Estimates, from a fitted model

ML-estimated κ_L [W m⁻¹ K⁻¹]:
silver mercury lutetium selenide (AgHgLuSe3) (F-43m) | 0.469
intermetallic CaCuSn | 2.69
Sb3Ru | 3.80
zirconium titanium cobalt antimonide (Zr0.048Ti0.752CoSb) (F-43m) | 6.0
Mn2Sb2Pt | 2.92
Ca3GaAs3 | 1.72
mercury bismuth platinum selenide (HgBi6Pt2Se12) | 0.65
intermetallic OsBe3 | 23.9
La3Ag3Bi4 | 1.26
intermetallic YCd2Bi2 | 1.72
Fm-3m Ni2TeP | 3.37